Source of all values: a machine-learned model estimating the named method's output, not calculations or measurements. Some random noise has been added.

The surrogate r2SCAN+rVV10 prediction for the interfacial work of separation (both surfaces relaxed, impurity retained by the one that binds it more strongly) of Pt(111) bonded to andalusite-type Al2SiO5(101) with 6.6e14 atoms/cm² of P in between (remark: this method failed a lab check: a work of adhesion's change between two substrates) is 0.7 J/m².
Entry for Bi(0001)/TaN-ended tungsten carbide-type TaN(10-11) with 3.0e14 atoms/cm² of B between film and substrate (remark: not checked against measurements): surrogate r2SCAN relaxed work of separation = 0.6 J/m2.
For a system consisting of the Pt(111)/InTaO4(-111) (wolframite structure) stack with C at 0.45 monolayer coverage between the layers (remark: not checked against measurements), the surrogate r2SCAN work of separation after relaxation is 0.6 J/m².
Next is the CuZn(110)/wurtzite-type GaN(10-10) junction incorporating 14.2 B atoms per square nanometre (remark: this method failed its lab check), where surrogate r2SCAN+rVV10 puts the relaxed adhesion energy (work per area to split the interface, minimized over which surface keeps the impurity) at about 2.4 J/m².
Surrogate r2SCAN puts the work of separation (relaxed, with the impurity staying on whichever surface gives the lower energy) for a layer of Pt(111) on a substrate of CeO2(111) (fluorite structure) with Cl at a dose of 2.2e14 cm^-2 sandwiched between them (remark: not checked against measurements) at 0.0 J/m2.
Surrogate r2SCAN+rVV10 interfacial work of separation for Sn(100) on rhombohedral trifluoride-type AlF3(01-12) with 1.10 ML of Mg between them (remark: this method failed a lab check: a work of adhesion's change between two substrates): about 0.69 J/m².
